Estimated by a model fitted to DFT

With ML-r2SCAN+rVV10, we obtain for Al(100) grown on SrMoO4(001) (remark: this method failed a lab check: work of separation) a work of separation per unit area of 0.8 J/m².

Calculations on Ta2C(01-11) grown on CoSi(111) with ML-r2SCAN+rVV10 yield a work of separation per unit area of 4.3 J/m².

Calculations on InP(100) grown on BaZrO3(110) with ML-r2SCAN+rVV10 yield a work of separation per unit area of 0.7 J/m².

Calculations on InS(010) grown on K2S(111) with ML-r2SCAN+rVV10 yield a work of separation per unit area of 0.3 J/m².

With ML-r2SCAN+rVV10, we obtain for YCu5(10-10) grown on NaCl(100) (remark: this method failed a lab check: work of separation) a work of separation per unit area of 0.6 J/m².

Calculations on WC(10-10) grown on HfIr3(111) with ML-r2SCAN+rVV10 yield a work of separation per unit area of 5.1 J/m².

With ML-r2SCAN+rVV10, we obtain for TiGa3(101) grown on LaNi2(110) a work of separation per unit area of 3 J/m².

Calculations on Lu(10-10) grown on YGe3(010) with ML-r2SCAN+rVV10 yield a work of separation per unit area of 3.3 J/m².

Calculations on tetragonal MoO2(101) grown on TiAl(110) with ML-r2SCAN+rVV10 yield a work of separation per unit area of 3.1 J/m².

Calculations on LaSn3(100) grown on YCu5(10-10) with ML-r2SCAN+rVV10 yield a work of separation per unit area of 2.3 J/m².

With ML-r2SCAN+rVV10, we obtain for FePt(100) grown on NiTe2(0001) a work of separation per unit area of 2 J/m².

With ML-r2SCAN+rVV10, we obtain for Mo3Ga(100) grown on PdSi(101) a work of separation per unit area of 3.9 J/m².